Estimates, from a fitted model

For each compound: ML-estimated volume per atom [Å³ per atom]; ML-estimated Debye temperature θ_D [kelvin]; ML-estimated compression modulus [GPa]; ML-estimated total thermal conductivity [W/(m K)]
Li0.05Ni22.95B6 9.6 450 230 36.3
KGeHO3 14.0 350 39.4 2.20
Be2Te7Br6 32 140 16.1 0.95
KTaAg2Te4 33 110 14.7 0.65
orthorhombic LiSbCO5 (Pmn21, no. 31) 10.8 480 72 3.57
As4Pt4P5 16.6 410 209 21.3
Nd3GaFeNiS8 20 290 74 1.19
orthorhombic V0.98Ta0.02Ni2 (Immm, no. 71) 11.6 470 198 41.5
orthorhombic Na2NIO3 (Pnma, no. 62) 17.6 220 23.0 1.04
SmBr3O9 15.4 260 37.2 1.36
HoCd 25 220 62 20.5
NaTl3Nb4P2S17 24 200 25.2 0.81
Sr2CuTe0.21W0.79O6 12.4 370 137 2.33
NdGe2Ru 19.4 300 113 9.8
BaF3Tl 21 180 34.3 1.03
Si13P7S16O15 21 290 15.8 4.45
Ce3Sn22 27 190 54 22.6
monoclinic Cu2AlSeSO10 (P21/c, no. 14) 12.6 390 50 2.53
Fe3SiIr3SO14 11.2 420 161 4.19
As0.1BrC3.9H4N2O3Rb 13.7 210 11.0 1.46
K2AgRhCl6 25 190 28.6 0.59
CaMnIn 25 250 46.2 3.11
AlBAs2H5NO9 10.2 420 33.5 1.51
FeSe0.4O1.6 11.7 410 122 3.37
NbAu5 16.9 180 171 34.7
rhombohedral EuTbAl6Si4Au (R-3m, no. 166) 20 360 82 15.4
SrCrGeO5 12.5 460 111 3.15
KIr(SeO4)2 14.8 260 30.6 2.49
CuCs2Pb2Cl3S2 30 170 26.9 0.375
Na5CrP2Cl2O8 14.1 420 54 1.76
Sr2DyTeO6 14.1 450 140 2.27
Sr2CdS3 (P-3m1) 25 270 55 1.73